* cubic ZnGa₂O₄(110) deposited on tetragonal NbO₂(101): ML-r2SCAN+rVV10 with HSE06 band edges CBO (ZnGa₂O₄ − NbO₂) 0.1 eV
* Li₂CdCl₄ (space group Imma, orthorhombic): ML-r2SCAN+U shifted to the HSE06 gap 589 nm absorption coefficient due to k-conserving transitions 0 per μm
* Pd₆GeBi (space group P4/mmm, tetragonal): ML-r2SCAN compressional wave velocity 4.2 km s⁻¹
* SrYFe2Zn (space group Imm2): ML-r2SCAN A^U 0.4
* SrBi₂Te₄ (space group R3̄m, rhombohedral): ML-r2SCAN+rVV10 phonon contribution to the Helmholtz free energy (T = 50 K) 14 meV/atom
* Sc₁₂In₆BiO₅ (space group P4/mmm, tetragonal): ML-r2SCAN reflectance at a wavelength of 650 nm 49 %
* Na₂Li₂CrMoO₈ (space group Pm, monoclinic): ML-r2SCAN shifted to the HSE06 gap 589 nm birefringence 0.023
* La₃Y₂Ti₄Bi₆ (space group P4mm, tetragonal): ML-r2SCAN ε_2 at 1 eV excluding the intraband (Drude) term 21